Within ML-DFT (r2SCAN), LaCaAgSi3 [Fmmm] is found to have a 450 nm reflectance of 44 %.
In3Ag3Mg [R-3] was studied in ML-DFT (r2SCAN), where its imaginary part of the interband dielectric function at 0.75 eV equals 22.
Within ML-DFT (r2SCAN), PbLaSbO6 [P312] is found to have an elastic stiffness constant C33 of 146 GPa.
Within ML-hybrid DFT (HSE06), OsNb3HfLu3B16 [Pm] is found to have a total magnetic moment per atom of 0.00 μ_B/atom.